Values estimated by a neural network for known or invented materials (not first-principles results)

Calculations on monoclinic TbO(OH) with ML-DFT-r2SCAN (remark: without LO-TO splitting) yield a highest optical phonon frequency at Γ of 3772 cm⁻¹.
Calculations on RbBr in Fm-3m, no. 225 with ML-DFT-r2SCAN (remark: without LO-TO splitting) yield a highest optical phonon frequency at Γ of 105 cm⁻¹.
With ML-r2SCAN+rVV10, we obtain for Dy4GaSbS9 in P1 (remark: without LO-TO splitting) a highest optical phonon frequency at Γ of 386 cm⁻¹.
With ML-r2SCANh, we obtain for Dy8MgZr4Zn3O24 in C2/c (remark: without LO-TO splitting) a highest optical phonon frequency at Γ of 712 cm⁻¹.
With ML-DFT-r2SCAN, we obtain for CaSc$_2$O$_4$ in Fd-3m, no. 227 (remark: without LO-TO splitting) a highest optical phonon frequency at Γ of 629 cm⁻¹.
With ML-DFT-r2SCAN, we obtain for Sr2AlInF8 in P21/c (remark: without LO-TO splitting) a highest optical phonon frequency at Γ of 628 cm⁻¹.
With ML-DFT-r2SCAN, we obtain for Sr$_3$Sb$_2$O$_9$ in P-1, no. 2 (remark: without LO-TO splitting) a highest optical phonon frequency at Γ of 822 cm⁻¹.
With ML-DFT-r2SCAN, we obtain for Pb$_2$BiIn$_3$S$_8$ in C2/m, no. 12 (remark: without LO-TO splitting) a highest optical phonon frequency at Γ of 305 cm⁻¹.
With ML-DFT-r2SCAN, we obtain for Ga$_3$BC$_3$ in P6$_3$/mmc, no. 194 (remark: without LO-TO splitting) a highest optical phonon frequency at Γ of 1757 cm⁻¹.
With ML-r2SCAN+U, we obtain for Ca$_2$ZnNiF$_8$ in Cmmm, no. 65 (remark: without LO-TO splitting) a highest optical phonon frequency at Γ of 496 cm⁻¹.
With ML-r2SCANh, we obtain for Ag$_2$CdMg$_3$Ga$_2$S$_8$ in Fmm2, no. 42 (remark: without LO-TO splitting) a highest optical phonon frequency at Γ of 382 cm⁻¹.
Calculations on PdS in P4$_2$/m, no. 84 with ML-DFT-r2SCAN (remark: without LO-TO splitting) yield a highest optical phonon frequency at Γ of 392 cm⁻¹.
With ML-r2SCAN+rVV10, we obtain for Cd$_3$AlAs$_3$ in Cmce, no. 64 (remark: without LO-TO splitting) a highest optical phonon frequency at Γ of 354 cm⁻¹.
Calculations on Ac4H20IrOs3 in Immm with ML-DFT-r2SCAN (remark: without LO-TO splitting) yield a highest optical phonon frequency at Γ of 2062 cm⁻¹.
With ML-DFT-r2SCAN, we obtain for Ra2ZnTeO6 in P63mc (remark: without LO-TO splitting) a highest optical phonon frequency at Γ of 713 cm⁻¹.
Calculations on LuTaO4 in P-1 with ML-DFT-r2SCAN (remark: without LO-TO splitting) yield a highest optical phonon frequency at Γ of 851 cm⁻¹.